intermetallic Ir9HgGa8Bi2 (P4/mmm, #123), (001) facet
functional: ML-r²SCAN
work function: 4.07 eV